Estimates, from a fitted model

For each compound: ML-estimated electronic dielectric constant; ML-estimated compression modulus [GPa]; ML-estimated enthalpy of formation [eV/atom]
H2Pb3O4 | 4.9 22 -1.08
InB2N3 | 5.0 200 -0.65
HgH | 6.7 21 0.18
SrSc2B2O7 | 3.3 120 -3.38
BaAg2SnO4 | 4.3 76 -1.55
LiCl0.95Br0.05 | 2.8 34 -2.10
Hf0.84Ho0.16O1.9 | 4.3 190 -3.86
Rb2Eu3H11 | 4.2 20 -0.50
In0.95Al0.05N | 6.7 130 -0.15
SnGe2S6 | 5.3 20 -0.47
TbFeWSe5 | 11 49 -0.92
Ti2Fe6O13 | 5.9 190 -2.13
lead disulfide | 11 56 -0.36
BaPtPbF8 | 2.8 43 -2.49
diphosphorus trisulfide | 5.7 14 -0.25
EuCuCl4 | 3.8 31 -1.84
PrTm3Fe4O12 | 5.2 180 -2.86
Ge0.65Mn0.35Br2 | 4.7 17 -0.80
Al4Ga3Sb7 | 12 57 -0.25
NaMn4As3 | 10 44 -0.43
Eu3ZnNb2O9 | 5.2 150 -3.09
Co0.9Mn0.1O | 5.3 180 -1.36
Sb2Sn2S4O | 10 35 -0.59
Cs3Mn2F7 (space group I4/mmm) | 2.3 43 -3.02